Within ML-r2SCAN meta-GGA, InP(001) covered by Ti₃Rh₅ is found to have an interfacial energy of 0.41 J/m².

Within ML-r2SCAN meta-GGA, 6H-SiC(0001) covered by MoNi₄ is found to have an interfacial energy of 1.22 J/m².

Within ML-r2SCAN meta-GGA, c-BN(001) covered by ErBi is found to have an interfacial energy of 3.13 J/m².

Within ML-r2SCAN meta-GGA, RuAl on Ge(001) is found to have an interfacial energy of 0.95 J/m².